# Estimates from a network trained on simulations for real and hypothetical materials (not first-principles results)

According to ML-r2SCAN, an AuAl₂/c-BN(001) stack has an interface energy of 2.9 J/m².

At the ML-r2SCAN level, a TaV₂/Si(100) stack, with interfacial Mo shows an interface energy of 0.2 J/m².

At the ML-r2SCAN level, a ReB₂/6H-SiC(000-1) stack shows an interface energy of 2.6 J/m².

According to ML-r2SCAN, a PtGe₂/ZnO(10-10) stack has an interface energy of 1.1 J/m².

According to ML-r2SCAN, an Ag₃Sb/GaSb(110) stack has an interface energy of 0.5 J/m².

According to ML-r2SCAN, a Ru₂B₃/Si(110) stack has an interface energy of 0.8 J/m².

At the ML-r2SCAN level, YAs on InGaAs2(001) shows an interface energy of 0.7 J/m².

According to ML-r2SCAN, a VP/β-Ga₂O₃(100) stack has an interface energy of 1.1 J/m².

At the ML-r2SCAN level, Ti3Au on BeTe(110) shows an interface energy of 0.6 J/m².

According to ML-r2SCAN, a Ta₅Si₃/SiGe(100) stack has an interface energy of 1.5 J/m².

According to ML-r2SCAN, a Ta₅Si₃/BP(110) stack has an interface energy of 2.0 J/m².

According to ML-r2SCAN, a Ti₅Sn₃/InP(110) stack has an interface energy of -0.4 J/m².

According to ML-r2SCAN, an YCu₂/InGaP₂(110) stack has an interface energy of -1.1 J/m².

At the ML-r2SCAN level, a ScPd/ZnS(110) stack shows an interface energy of -0.7 J/m².

At the ML-r2SCAN level, an AuSn/β-Ga₂O₃(100) stack shows an interface energy of 1.2 J/m².

At the ML-r2SCAN level, a LaPd₃/GaP(110) stack shows an interface energy of 0.2 J/m².

According to ML-r2SCAN, a Pd₂B/O-terminated diamond(100) stack has an interface energy of -1.2 J/m².

According to ML-r2SCAN, a HfC/SiGe(110) stack has an interface energy of 1.1 J/m².

At the ML-r2SCAN level, ZrOs2 on AlGaN2(0001) shows an interface energy of 0.4 J/m².

At the ML-r2SCAN level, PtZn on Ge(110) shows an interface energy of 0.7 J/m².

At the ML-r2SCAN level, a Mn₅Si₃/Ge(100) stack shows an interface energy of 2.5 J/m².

At the ML-r2SCAN level, a TaN/Ge(100) stack shows an interface energy of -0.1 J/m².

According to ML-r2SCAN, an YRh₅/β-Ga₂O₃(001) stack has an interface energy of -0.1 J/m².

At the ML-r2SCAN level, a NbGe₂/SiGe(100) stack shows an interface energy of 1.2 J/m².

According to ML-r2SCAN, a FeNi₃/InAlAs₂(110) stack has an interface energy of 1.4 J/m².

At the ML-r2SCAN level, VSi2 on InGaP2(001) shows an interface energy of 1.4 J/m².

At the ML-r2SCAN level, Zr2Rh on c-BN(001) shows an interface energy of 2.4 J/m².

According to ML-r2SCAN, a Ta₃Au/Si(100) stack, with interfacial Se has an interface energy of 0.7 J/m².

At the ML-r2SCAN level, PdTe2 on diamond(001) shows an interface energy of 4.3 J/m².

According to ML-r2SCAN, a VNi₂/Ga₂AsP(110) stack has an interface energy of 0.8 J/m².

At the ML-r2SCAN level, a Ti₃Pd₅/GaN(10-10) stack shows an interface energy of 0.4 J/m².

According to ML-r2SCAN, a TiRu/β-Ga₂O₃(010) stack has an interface energy of -0.1 J/m².